Estimates for ideal, clean interfaces

| Crystal | Theory | Remark | Result |
|---|---|---|---|
| Fm-3m ZrN(100) on Cmcm ZrSi2(001) | estimated r2SCAN+rVV10 | - | work per unit area to separate the interface into two free surfaces 1.95 J/m^2 |
| trigonal NiTe₂(0001)/cubic GaN(110) | estimated r2SCAN+rVV10 | this method failed a lab check: work of separation | work per unit area to separate the interface into two free surfaces 0.59 J/m^2 |
| orthorhombic NiGe(001)/cubic Ag(100) | estimated r2SCAN+rVV10 | - | work per unit area to separate the interface into two free surfaces 2.06 J/m^2 |
| Ta(110) on a Ta-terminated TaN(101̄2) (tungsten carbide structure) substrate | estimated r2SCAN+rVV10 | this method has passed no lab check, and failed one on pairs that react | reversible work per unit area to separate the interface into two free surfaces 4.18 J/m^2 |
| hexagonal RhTe(101̄0)/tetragonal Ga₂AsP(001) [zincblende (100)] | estimated r2SCAN+rVV10 | this method failed a lab check: work of separation | work per unit area to separate the interface into two free surfaces 0.46 J/m^2 |
| cubic Ti₃InN(100)/tetragonal InGaP₂(112) [zincblende (110)] | estimated r2SCAN+rVV10 | this method failed a lab check: work of separation | work per unit area to separate the interface into two free surfaces 2.31 J/m^2 |
| RuAl(110) on an YAlO₃(001) (orthorhombic perovskite structure) substrate | estimated r2SCAN+rVV10 | this method failed a lab check: a work of adhesion's change between two substrates | reversible work per unit area to separate the interface into two free surfaces 1.74 J/m^2 |
| cubic Mo(110)/orthorhombic TaIrTe₄(001) | estimated r2SCAN+rVV10 | - | work per unit area to separate the interface into two free surfaces 1.62 J/m^2 |
| tetragonal Th₂N₂Te(101)/orthorhombic TlAgTe(100) | estimated r2SCAN+rVV10 | - | work per unit area to separate the interface into two free surfaces 0.79 J/m^2 |
| tetragonal Th₂N₂Te(101)/cubic BeTe(111)A | estimated r2SCAN+rVV10 | - | work per unit area to separate the interface into two free surfaces 1.05 J/m^2 |
| orthorhombic CoGe₂(201)/rhombohedral KLaTe₂(112̄0) | estimated r2SCAN+rVV10 | this method failed a lab check: work of separation | work per unit area to separate the interface into two free surfaces 0.83 J/m^2 |
| orthorhombic ZrPtGe(101)/cubic Ag(111) | estimated r2SCAN+rVV10 | - | work per unit area to separate the interface into two free surfaces 2.29 J/m^2 |
| cubic V₃Si(100)/cubic LaSn₃(110) | estimated r2SCAN+rVV10 | - | work per unit area to separate the interface into two free surfaces 2.74 J/m^2 |
| rhombohedral RbDyO₂(101̄4)/cubic GaSb(110) | estimated r2SCAN+rVV10 | - | work per unit area to separate the interface into two free surfaces 0.51 J/m^2 |
| cubic YNi₂(111)/hexagonal ZrNi₃(101̄0) | estimated r2SCAN+rVV10 | - | work per unit area to separate the interface into two free surfaces 3.79 J/m^2 |
| cubic NdSe(100)/trigonal MgAl₂C₂(0001) | estimated r2SCAN+rVV10 | this method failed a lab check: work of separation | work per unit area to separate the interface into two free surfaces 1.01 J/m^2 |
| hexagonal Mg(101̄0)/orthorhombic Ti₆Ge₅(110) | estimated r2SCAN+rVV10 | - | work per unit area to separate the interface into two free surfaces 1.93 J/m^2 |
| orthorhombic Zr₃AlN(010)/orthorhombic YSi(001) | estimated r2SCAN+rVV10 | - | work per unit area to separate the interface into two free surfaces 2.57 J/m^2 |
| Ca(001) on a C-terminated W₂C(110) (ζ-Fe2N structure) substrate | estimated r2SCAN+rVV10 | this method has passed no lab check, and failed one on pairs that react | reversible work per unit area to separate the interface into two free surfaces 2.65 J/m^2 |
| I41md NbP(101) on P63/mmc Ru(10-11) | estimated r2SCAN+rVV10 | - | work per unit area to separate the interface into two free surfaces 4.88 J/m^2 |
| Ti(0001) on a TiC(110) (rock salt structure) substrate | estimated r2SCAN+rVV10 | this method has passed no lab check, and failed one on pairs that react | reversible work per unit area to separate the interface into two free surfaces 5.69 J/m^2 |
| orthorhombic Ta₃N₅(001)/trigonal SnSe₂(0001) | estimated r2SCAN+rVV10 | - | work per unit area to separate the interface into two free surfaces 0.56 J/m^2 |
| Ca(111) on TaB(101) (CrB structure) | estimated r2SCAN+rVV10 | this method has passed no lab check, and failed one on pairs that react | reversible work per unit area to separate the interface into two free surfaces 2.3 J/m^2 |
| Cmcm BaPd(010) on P6/mmm La10Si8O3(10-10) | estimated r2SCAN+rVV10 | - | work per unit area to separate the interface into two free surfaces 1.05 J/m^2 |
| P63/mmc Hf(0001) on I4/mcm Hf2Ge(112) | estimated r2SCAN+rVV10 | - | work per unit area to separate the interface into two free surfaces 4.19 J/m^2 |
| cubic Rb₂Se(110)/rhombohedral NaInSe₂(101̄4) | estimated r2SCAN+rVV10 | - | work per unit area to separate the interface into two free surfaces 0.42 J/m^2 |
| Cmcm LaRh(010) on P4/mbm YB4(100) | estimated r2SCAN+rVV10 | - | work per unit area to separate the interface into two free surfaces 2.28 J/m^2 |
| cubic CuAu₃(111)/tetragonal BaTiO₃(110) | estimated r2SCAN+rVV10 | this method failed a lab check: work of separation | work per unit area to separate the interface into two free surfaces 0.83 J/m^2 |
| Pm-3m ZrIr3(111) on P63/mmc Ti2InN(0001) | estimated r2SCAN+rVV10 | - | work per unit area to separate the interface into two free surfaces 5.66 J/m^2 |
| tetragonal Pd₄S(100)/cubic YAg(110) | estimated r2SCAN+rVV10 | - | work per unit area to separate the interface into two free surfaces 3.85 J/m^2 |
| tetragonal In(101)/cubic CdO(100) | estimated r2SCAN+rVV10 | this method failed a lab check: work of separation | work per unit area to separate the interface into two free surfaces 0.98 J/m^2 |
| Fm-3m K2S(111) on P63mc AlN(10-10) | estimated r2SCAN+rVV10 | - | work per unit area to separate the interface into two free surfaces 0.68 J/m^2 |